Neural-network predictions for known or invented materials (not calculations):

tetragonal sodium mercury tin selenide (Na2HgSnSe4) (space group I-4) by ML-DFT-HSE06 → estimated band gap 1.96 eV
C6H5O3PSn (space group Cc) by ML-DFT-HSE06 → estimated band gap 4.53 eV
rhombohedral yttrium chromium arsenide (YCrAs2) (space group R-3m) by ML-DFT-HSE06 → estimated band gap 0.00 eV
tetragonal Ca2Ni4SbAs3 (space group P-4m2) by ML-DFT-HSE06 → estimated band gap 0.00 eV